* Zr5Al3N in P63/mcm, (21-30) face: ML-r2SCAN meta-GGA electron work function 4.46 eV
* HfO2-TeO2-Nb2O5 glass (molar ratio 53.7:32:14.3): ML-r2SCAN with HSE06's shift (remark: a learned potential made the glass; this method failed a lab check) estimated optical band gap (Tauc) 4.01 eV
* SiO2-Y2O3-SrO-TiO2 glass (molar ratio 39.1:14.9:26.4:19.5): ML-HSE06 hybrid DFT (remark: a learned potential made the glass) estimated band gap (tail states included) 4.77 eV
* Cu3Au(111)–VSi2(0001) interface: ML-r2SCAN+rVV10 (remark: this method failed a lab check) separation work 2.99 J m-2
* CsRbGaAlSe4 in P1: ML-HSE06 hybrid DFT optical permittivity ε_opt 4.05
* non-crystalline Ni66Ti34: ML-r2SCAN meta-GGA (remark: a learned potential made the glass; the modulus is about 15% above a fully relaxed glass's) elastic modulus 123 GPa
* BaAgP in P-62m, interstitial phosphorus (P_i): ML-HSE06 hybrid DFT (remark: further charges may be stable) transition level ε(0/−1) measured from the VBM 0.06 eV
* Si in Cmcm, substitutional gallium (Ga_Si): an ML model of the study of a defect (r2SCAN, against HSE06's band edges) (remark: further charges may be stable) defect formation energy at mid-gap under the most favorable growth conditions 0.35 eV
* Be3Ga2C3 in R3m: ML-r2SCAN meta-GGA rigidity modulus 132 GPa
* a-TiSiO4/Si gate stack: ML-r2SCAN with hybrid band edges (remark: a learned potential made the glass; this method failed a lab check) conduction-band offset ΔE_c (insulator minus the semiconductor) 0.93 eV
* Ta2Ni(110)/Si2GeN4(100) (Aea2) stack: ML-r2SCAN+rVV10 with HSE06 band edges (remark: this method failed a lab check) φ_Bn 2.71 eV
* Cd4Zn11NpS16 in I-42m: ML-r2SCAN meta-GGA estimated band gap 0.68 eV
* Se45Ge42Sb13 glass: ML-r2SCAN+rVV10 (remark: a learned potential made the glass) mass per unit volume 4.98 g cm⁻³
* Zn27Cd8PoTe36 in Pm: ML-HSEsol estimated band gap 1.38 eV
* Cu5Hf in P-62m: ML-r2SCAN meta-GGA ΔE_f -0.08 eV atom⁻¹
* Ca2AgSi3 in Fmm2: ML-r2SCAN meta-GGA incompressibility 67 GPa